Learned estimates of DFT results for possibly hypothetical materials.

the C2/m As₂Te₃(201)/Fd3̄m LaPt₂(111) interface was studied in ML-r2SCAN+rVV10 (remark: this method failed a lab check), where its ideal work of separation equals 2.28 J/m2. Pmmn RuB2(001) on Pna21 LiB3O5(210) was studied in ML-r2SCAN+rVV10 (remark: this method failed a lab check), where its ideal work of separation equals 0.94 J/m2. the Fm3̄m Pd(111)/Fm3̄m KI(100) interface was studied in ML-r2SCAN+rVV10 (remark: this method failed a lab check), where its ideal work of separation equals 0.78 J/m2. Within ML-r2SCAN+rVV10, the P4/mmm FePt(001)/P4/nmm BaHfN₂(001) interface (remark: this method failed a lab check) is found to have an ideal work of separation of 1.23 J/m2.